Estimated by a model fitted to DFT

ML-r²SCAN+rVV10 run on β′-NbRu(101)/orthorhombic lead bromide (001) (remark: this method failed a lab check: work of separation) finished: work of separation W_sep = 1.44 J m⁻²